Approximate values from a learned model for known or invented materials:

Within ML-HSE06, Zr5Ti10N16 in P-6m2 is found to have an estimated band-gap energy of 0.0 eV.

Ba3Sr3Ti6H4O12 in Cmcm, orthorhombic was studied in ML-HSE06, where its estimated band-gap energy equals 0.7 eV.

K3Ac2PuS6 in C2/m was studied in ML-DD-r²SCANH with spin-orbit coupling, where its estimated band-gap energy equals 3.3 eV.

Within ML-HSE06, Zr8H9BiAs6 in P-1, triclinic is found to have an estimated band-gap energy of 0.0 eV.